Within ML-r2SCAN+rVV10, amorphous Nb65Si35 oxynitride with 20% N (remark: a learned potential made the glass) is found to have an energy of formation ΔE$_f$ of -2.50 eV atom⁻¹.
glassy Hf$_{0.67}$Si$_{0.18}$Y$_{0.15}$O$_{0.77}$N$_{0.77}$ was studied in ML-r2SCAN+rVV10 (remark: a learned potential made the glass), where its energy of formation ΔE$_f$ equals -2.59 eV atom⁻¹.
Within ML-r2SCAN+rVV10, glassy SrO-doped SiO$_2$ (12 mol% SrO) (remark: a learned potential made the glass) is found to have an energy of formation ΔE$_f$ of -3.02 eV atom⁻¹.
glassy Pb$_{0.55}$La$_{0.31}$B$_{0.14}$O$_{1.05}$N$_{0.12}$ was studied in ML-r2SCAN+rVV10 (remark: a learned potential made the glass), where its energy of formation ΔE$_f$ equals -2.17 eV atom⁻¹.
Within ML-DFT (r2SCAN), non-crystalline Co$_{51}$Ni$_{25}$B$_{13}$Ti$_{11}$ (remark: a learned potential made the glass) is found to have an energy of formation ΔE$_f$ of -0.06 eV atom⁻¹.
amorphous Ta94Zr6 oxide was studied in ML-r2SCAN+rVV10 (remark: a learned potential made the glass), where its energy of formation ΔE$_f$ equals -3.06 eV atom⁻¹.
glassy C$_{45}$O$_{28}$Al$_{27}$ (density 2.244 g/cm³) was studied in ML-r2SCAN+rVV10 (remark: a learned potential made the glass), where its energy of formation ΔE$_f$ equals -1.24 eV atom⁻¹.
Within ML-r2SCAN+rVV10, amorphous Ti41N32H27 at 2.321 g/cm³ (remark: a learned potential made the glass) is found to have an energy of formation ΔE$_f$ of -1.22 eV atom⁻¹.
amorphous Co82P12Mo6 was studied in ML-DFT (r2SCAN) (remark: a learned potential made the glass), where its energy of formation ΔE$_f$ equals 0.01 eV atom⁻¹.
glassy N$_{43}$Cu$_{38}$B$_{10}$H$_9$ (density 2.181 g/cm³) was studied in ML-r2SCAN+rVV10 (remark: a learned potential made the glass), where its energy of formation ΔE$_f$ equals 0.05 eV atom⁻¹.
Within ML-r2SCAN+rVV10, glassy Al$_{0.81}$Zr$_{0.19}$O$_{1.06}$N$_{0.35}$ (remark: a learned potential made the glass) is found to have an energy of formation ΔE$_f$ of -2.78 eV atom⁻¹.
Within ML-r2SCAN+rVV10, glassy La$_2$O$_3$-SiO$_2$-ZrO$_2$ (40.8 mol% La$_2$O$_3$ and 12.7 mol% ZrO$_2$, balance SiO$_2$) (remark: a learned potential made the glass) is found to have an energy of formation ΔE$_f$ of -3.55 eV atom⁻¹.
glassy SnO$_2$-Al$_2$O$_3$-Ga$_2$O$_3$ (25.9 mol% Al$_2$O$_3$ and 14 mol% Ga$_2$O$_3$, balance SnO$_2$) was studied in ML-r2SCAN+rVV10 (remark: a learned potential made the glass), where its energy of formation ΔE$_f$ equals -2.28 eV atom⁻¹.
glassy Ge$_{44}$Te$_{36}$S$_{20}$ was studied in ML-r2SCAN+rVV10 (remark: a learned potential made the glass), where its energy of formation ΔE$_f$ equals -0.03 eV atom⁻¹.
Within ML-r2SCAN+rVV10, amorphous Fe57Hf33Ti10 oxide (remark: a learned potential made the glass) is found to have an energy of formation ΔE$_f$ of -2.86 eV atom⁻¹.
non-crystalline Co$_{44}$Zr$_{40}$B$_9$W$_7$ was studied in ML-DFT (r2SCAN) (remark: a learned potential made the glass), where its energy of formation ΔE$_f$ equals -0.09 eV atom⁻¹.
Within ML-r2SCAN+rVV10, glassy Si$_{0.35}$B$_{0.2}$C$_{0.18}$N$_{0.27}$ (density 2.196 g/cm³) (remark: a learned potential made the glass) is found to have an energy of formation ΔE$_f$ of -0.25 eV atom⁻¹.
glassy HfO$_2$-Ga$_2$O$_3$-SrO (25.3 mol% SrO and 14.9 mol% Ga$_2$O$_3$, balance HfO$_2$) was studied in ML-r2SCAN+rVV10 (remark: a learned potential made the glass), where its energy of formation ΔE$_f$ equals -3.24 eV atom⁻¹.
non-crystalline B$_{36}$Cr$_{27}$Co$_{25}$Al$_{12}$ was studied in ML-DFT (r2SCAN) (remark: a learned potential made the glass), where its energy of formation ΔE$_f$ equals -0.04 eV atom⁻¹.
Within ML-r2SCAN+rVV10, amorphous Si69Ni31 oxynitride with 40% N (remark: a learned potential made the glass) is found to have an energy of formation ΔE$_f$ of -1.88 eV atom⁻¹.
glassy Si$_{0.94}$Mg$_{0.06}$O$_{1.09}$N$_{0.56}$ was studied in ML-r2SCAN+rVV10 (remark: a learned potential made the glass), where its energy of formation ΔE$_f$ equals -2.22 eV atom⁻¹.
amorphous B64Al31Sc5 oxide was studied in ML-r2SCAN+rVV10 (remark: a learned potential made the glass), where its energy of formation ΔE$_f$ equals -2.80 eV atom⁻¹.
Within ML-DFT (r2SCAN), non-crystalline Co$_{67}$B$_{22}$Si$_{11}$ (remark: a learned potential made the glass) is found to have an energy of formation ΔE$_f$ of -0.06 eV atom⁻¹.
glassy Te$_{60}$Si$_{28}$Sb$_{12}$ was studied in ML-r2SCAN+rVV10 (remark: a learned potential made the glass), where its energy of formation ΔE$_f$ equals 0.03 eV atom⁻¹.
Within ML-DFT (r2SCAN), non-crystalline Fe$_{67}$B$_{21}$Ta$_{12}$ (remark: a learned potential made the glass) is found to have an energy of formation ΔE$_f$ of 0.02 eV atom⁻¹.
non-crystalline Ti$_{61}$Al$_{15}$Co$_{14}$Si$_{10}$ was studied in ML-DFT (r2SCAN) (remark: a learned potential made the glass), where its energy of formation ΔE$_f$ equals -0.27 eV atom⁻¹.
glassy Zr$_{0.55}$Al$_{0.45}$O$_{0.81}$N$_{0.64}$ was studied in ML-r2SCAN+rVV10 (remark: a learned potential made the glass), where its energy of formation ΔE$_f$ equals -2.55 eV atom⁻¹.
glassy Si$_{0.63}$Al$_{0.27}$Y$_{0.1}$O$_{1.1}$N$_{0.47}$ was studied in ML-r2SCAN+rVV10 (remark: a learned potential made the glass), where its energy of formation ΔE$_f$ equals -2.49 eV atom⁻¹.
Within ML-r2SCAN+rVV10, glassy Ge$_{48}$Te$_{30}$S$_{22}$ (remark: a learned potential made the glass) is found to have an energy of formation ΔE$_f$ of -0.03 eV atom⁻¹.
Within ML-r2SCAN+rVV10, glassy Ga$_2$O$_3$/P$_2$O$_5$-doped ZnO (17 mol% Ga$_2$O$_3$ and 4.2 mol% P$_2$O$_5$) (remark: a learned potential made the glass) is found to have an energy of formation ΔE$_f$ of -1.82 eV atom⁻¹.
glassy Nb$_2$O$_5$-doped Al$_2$O$_3$ (18 mol% Nb$_2$O$_5$) was studied in ML-r2SCAN+rVV10 (remark: a learned potential made the glass), where its energy of formation ΔE$_f$ equals -3.14 eV atom⁻¹.
non-crystalline Fe$_{85}$Zr$_9$Cu$_6$ was studied in ML-DFT (r2SCAN) (remark: a learned potential made the glass), where its energy of formation ΔE$_f$ equals 0.11 eV atom⁻¹.